Surrogate-model predictions

GaN [P63mc], 0 state of mobile interstitial Sn, wurtzite
functional: ML-r2SCAN
energy barrier for diffusion (excluding formation): 1.45 eV

α-Al2O3, Li_Al-Si_Al pair
functional: ML-HSE06
neutral-state association energy: 7.26 eV

monoclinic ZrO2 [P21/c], Ga on Zr's site next to a vacancy of Zr
functional: ML-estimated HSE06
remark: shallow levels aren't counted
+1/0 level relative to the VBM: 0.7 eV

cuprite Cu2O, magnesium atom occupying a copper site paired with a nitrogen atom at an interstitial site
functional: ML-HSE06
association energy for Mg_Cu(+1) + N_i(-1) → Mg_Cu–N_i(0): 1.56 eV

HfZrO4 [Pc], Ta substituting for Hf and the Ta_Hf substitutional defect side by side, an ordered alloy
functional: ML-HSE06
binding energy for Ta_Hf(0) + Ta_Hf(0) → Ta_Hf–Ta_Hf(0): 0.23 eV

monoclinic HfO2, Te substituting O and migrating via a O vacancy with charge -2
functional: ML-HSE06
migration barrier: 3.76 eV

wurtzite AlN, vacant Al site beside W on the Al site
functional: surrogate HSE06
remark: shallow levels aren't counted
E_C − ε(+2/+1): 4.49 eV

4H-silicon carbide, substitutional vanadium impurity at the Si site paired with a substitutional vanadium impurity at the Si site
functional: ML-HSE06
remark: shallow levels aren't counted
transition level ε(0/-1) measured from the VBM: 2.03 eV